Estimates, from a fitted model

Columns: ML-estimated Debye temperature θ_D [K]; ML-estimated enthalpy of formation ΔH_f [eV/atom]
ZnNb2Mg3O9: 555 -2.88
hexagonal Ni2GeN [P6_3/mmc, No. 194]: 377 -0.17
Cu2ZrSi2: 454 -0.52
Ni4YbBi: 238 -0.33
YSi3Pt0.8Ni0.2: 393 -0.79
Ru2Mo: 443 -0.03
Sb3Pd: 210 -0.28
Tc2Au: 350 0.10
MgLuNi4: 343 -0.39
YVS: 378 -1.36
Sc0.86Nb0.14Fe2: 426 -0.24
La4Al11P12Ru4: 381 -0.93
hexagonal Sn2TeIr3 [P6/mmm, No. 191]: 240 -0.24
KCu3Ru4O12: 510 -1.12
CoSn4Mg: 279 -0.18
Rh2Ag: 342 0.17